| formula | space group | case | method | remark | result |
|---|---|---|---|---|---|
| a-Te-S (21 at.% S, balance Te) | - | - | ML-HSE06 | a learned potential made the glass | estimated bandgap without tail states 1.21 eV |
| amorphous Si15Te85 | - | - | ML-HSE06 | a learned potential made the glass | estimated bandgap without tail states 1.36 eV |
| NiZn/InAs(110) Schottky contact | - | - | ML-r²SCAN | - | specific interfacial energy 0.92 J m⁻² |
| TiN2O2F6 | P-3m1 | - | ML-r2SCAN+rVV10 | without LO-TO splitting | highest phonon wavenumber at q = 0 (without LO–TO splitting) 2023 cm-1 |
| Mn4 Se1 (210) surface | P-42_1c | - | ML-r2SCAN+rVV10 | - | workfunction 3.87 eV |
| Ca1 Cr1 La1 O6 Ti1 (111) surface | Cm | - | ML-r²SCAN | - | specific surface energy 1.45 J m⁻² |
| Nb3N5(001) (Cmcm) with a VN(100) (Fm-3m) overlayer, coincidence cell 2 | - | - | ML-r2SCAN+rVV10 | this method failed a lab check | work of separation 1.73 J m⁻² |
| F6 Hg1 Na2 Pd1 (101) surface | P1 | - | ML-r²SCAN | - | IP 6.02 eV |
| Pb(001)/Li2O(111) (antifluorite structure) interface | - | - | ML-r2SCAN+rVV10 with HSE06 band edges | - | E_c − E_F at the interface 5.10 eV |
| Pmmn CuTe(001) on P21 HfZrO4(001) [ferroelectric hafnia (100)] | - | - | ML-r2SCAN+rVV10 with HSE06 band edges | this method failed a lab check | E_c − E_F at the interface 2.01 eV |
| amorphous In58Zn34Co8 oxide | - | - | ML-r2SCAN+rVV10 | a learned potential made the glass | density 6.46 g/cc |
| junction between InxGa1−xAs (x = 0.75) and In0.625Ga0.375As0.0625P0.9375 (substrate: InP(001)) | - | - | ML-HSE06 + spin-orbit coupling | this method failed a lab check | CBO (In0.625Ga0.375As0.0625P0.9375 relative to In0.75Ga0.25As) 0.50 eV |
| crystalline Hf3YNi4 on amorphous HfO2 with 2 O/nm² between them | - | - | ML-r²SCAN | a learned potential made the glass | work of separation W_sep without relaxation 3.86 J m⁻² |
| Co8 Ga9 Si3 Sm12 | I-4 | - | ML-r²SCAN | 4f levels left out | estimated band gap 0.00 eV |
| HfSe2(0001) (P-3m1) with a RuGe(100) (P2_13) overlayer | - | - | ML-r2SCAN+rVV10 with HSE06 band edges | - | VBO (RuGe relative to HfSe2) 0.53 eV |
| Ge1 K2 O4 Sr1 | I-4 | point defect N(O) | ML-r2SCAN with HSE06 band edges | further charges may be stable | (+1/0) donor level above the valence band 1.32 eV |